Properties predicted by machine learning for known or invented materials (not first-principles results)

When VNb₅Ir₆ [Immm] is calculated with ML-r2SCAN meta-GGA, the estimated band gap is 0.0 eV.